Values estimated by a neural network for possibly hypothetical materials.

1. Ag3VO4 [Pmmn]: ML-HSE ε_inf 4.75
2. amorphous 55.1MgO·42.9ZrO₂·2Al₂O₃: ML-r²SCAN+rVV10 (remark: a learned potential made the glass) energy of formation ΔE_f -3.30 eV atom⁻¹